CoSn4O8 [C2] | ML-HSE | ε<sub>∞</sub> 4.46
KBeF<sub>3</sub> [P2<sub>1</sub>2<sub>1</sub>2<sub>1</sub>] | ML-HSE | ε<sub>∞</sub> 1.86
Ag<sub>2</sub>MgSnSe<sub>4</sub> [I-4] | ML-r²SCAN | ε<sub>∞</sub> 7.42
SrFeF5 [Cm] | ML-r2SCAN+U+rVV10 and HSE06 | ε<sub>∞</sub> 2.25